A fitted model's guesses for real and hypothetical materials

When In0.6875Al0.1875Ga0.125As/In0.125Ga0.875Sb on CdS0.3125Se0.6875(110) is calculated with ML-HSE06 + spin-orbit coupling (remark: this method failed a lab check), the conduction band lineup (In0.125Ga0.875Sb measured from In0.6875Al0.1875Ga0.125As) is 0.76 eV.
We ran ML-r²SCAN+rVV10 on I-4 Ni3P(110) covered by R-3 CrI3(0001) (remark: this method failed a lab check) and found that its W_sep is 0.61 J/m².
We ran ML-HSE06 hybrid DFT on the monoclinic praseodymium titanate (1 1 0) surface in C2/m (from the bulk band edges) (remark: 4f levels left out) and found that its ionization potential is 7.41 eV.
When non-crystalline 28.9Al2O3-55SiO2-10.7HfO2-5.4P2O5 (mol%) is calculated with ML-r²SCAN+rVV10 (remark: a learned potential made the glass), the density (d) is 3.09 g/cm3.
We ran ML-r²SCAN and r²SCAN+rVV10 on Ca2OBr2 in P21/m and found that its high-frequency dielectric constant is 3.26.
We ran ML-r²SCAN+U on rhombohedral SbCo(SeO4)2 in R-3 (remark: without LO-TO splitting) and found that its top zone-centre optical mode is 876 cm⁻¹.
When GaAs/In0.1875Al0.3125Ga0.5As on GaAs(001) is calculated with ML-HSE06 + spin-orbit coupling (remark: this method failed a lab check), the valence band lineup (GaAs measured from In0.1875Al0.3125Ga0.5As) is 0.10 eV.
When orthorhombic LiTiP3 in C222 is calculated with ML-r²SCAN+rVV10, the bulk modulus B is 71 GPa.
When amorphous Mg58Si42 oxide is calculated with ML-r²SCAN+rVV10 (remark: a learned potential made the glass), the energy of formation is -2.99 eV atom⁻¹.
When a dilute Mn solute in cubic iridium in Fm-3m is calculated with ML-r2SCAN meta-GGA, the solution enthalpy referenced to the pure solute element is -0.92 eV.
We ran ML-r²SCAN+rVV10 on monolayer BiOCl contacted by In(101) and found that its ideal work of separation (unrelaxed) is 0.29 J/m².
When hexagonal BaSc5In in P63/mmc is calculated with ML-r2SCAN meta-GGA, the E_f is -0.06 eV atom⁻¹.
We ran ML-r²SCAN with HSE06 band edges on O incorporated on the P sublattice in monoclinic Be2Si2AsP3 in C2 (remark: further charges may be stable) and found that its (0/+1) defect level above the top of the valence band is 1.12 eV.
When Im-3m Nb(100)/R-3 Ba2BiSbO6(10-14) is calculated with ML-r²SCAN+rVV10 with HSE06 band edges (remark: this method failed a lab check), the electron barrier height is 0.67 eV.
When triclinic Sc3Ti5Zn6C in P-1 is calculated with ML-DFT (PBEsol), the estimated electronic band gap is 0.00 eV.
We ran ML-r2SCAN meta-GGA on hexagonal Gd3WO6(BO3) in P63 (calculated at 300 K) and found that its isotopically pure κ_ph is 2.66 W m⁻¹ K⁻¹.
When triclinic C12H18BBrGe3P in P-1 is calculated with ML-r²SCAN+rVV10, the E_f is -0.08 eV atom⁻¹.
We ran ML-r²SCAN+rVV10 on non-crystalline 45.2SnO2-41.8ZnO-13In2O3 (mol%) (remark: a learned potential made the glass) and found that its Young's modulus of elasticity is 114 GPa.
When an O-site vacancy in rhombohedral Y6TcO12 in R-3 is calculated with ML-HSE06 hybrid DFT (remark: further charges may be stable), the (0/+1) defect level above the top of the valence band is 1.78 eV.
When rhombohedral ordered BaTe0.5Se0.5 in R3m is calculated with ML-r²SCAN+rVV10, the electron effective mass m* is 0.47 m₀.
When the (100) surface of Cd4MgSe5 in Cmc21 is calculated with ML-r²SCAN+rVV10, the ionization potential is 6.23 eV.
When the hexagonal ScIrHf2N2 (10-12) surface in P63/mmc is calculated with ML-r2SCAN meta-GGA, the γ_surf is 1.88 J/m².
We ran ML-r2SCAN meta-GGA on orthorhombic TiCoAl in Imm2 and found that its estimated electronic band gap is 0.00 eV.
When orthorhombic Li8GeO3N2 in Pbcm is calculated with ML-HSE06 hybrid DFT, the high-frequency dielectric constant is 3.36.